Estimates, from a fitted model

# ML-estimated ε_∞; ML-estimated Young's modulus [GPa]; ML-estimated band gap [eV]; ML-estimated highest phonon frequency ω_max [THz]; ML-estimated volume per atom [Å³]
Ga2H3F9: 1.97 52 8.83 56.1 10.5
Cs3O4: 3.20 20.2 1.93 27.7 25
Ti3As2O9: 4.79 107 2.64 27.9 12.5
osmium(IV) fluoride: 3.56 43.3 1.50 20.8 13.3
orthorhombic GdTbO3 (space group Pnma): 4.22 186 5.46 18.2 14.3
Ga0.61In0.39As: 11.6 91 0.88 7.83 25
Rb0.02K0.98I: 2.64 14.6 6.02 3.16 44
CdCr0.44Co1.56O4: 5.0 113 1.49 22.3 11.7
Li5Sc4Cd2GaS12: 5.9 83 2.61 12.2 18.8
BaHf0.37O3Zr0.63: 4.36 250 4.73 21.3 14.7
Ti2Gd2Se7: 13.2 77 0.31 8.35 23
Sn1.03Te0.95S0.05: 42.4 57 0.25 2.07 32
ZrRb2N2: 4.48 51 2.13 20.7 22
MnBi0.3Sb1.7Te4: 29.9 44.1 0.17 5.08 30
V2LaBrO9: 4.09 63 2.89 29.1 14.7
MoS1.7Se0.3: 12.6 95 1.85 13.9 18.1
monoclinic Te3P2 (space group C2/m): 28.6 43.2 0.98 9.77 27
orthorhombic Mn2SiP4 (space group Pnma): 16.0 208 0.61 16.4 14.7
Tm2ZnO4: 3.63 166 4.68 19.8 13.6
AgBr0.65Cl0.35: 4.47 22.4 2.64 3.50 23
YNa2F5: 1.97 69 10.06 14.3 13.2
Ag2In2TlYbS6: 6.9 53 1.75 10.0 23
OSe: 4.50 27.5 3.07 20.3 18.8
copper monofluoride: 3.43 37.5 2.63 8.44 13.4
ordered Al0.125In0.875As: 11.5 74 0.67 9.94 27
MnInAlTe3.2S0.8: 7.0 40.0 1.89 10.9 31
TaRbS3: 6.7 38.9 1.05 12.7 26
KEuMo2Se8: 7.6 26.6 0.91 10.4 28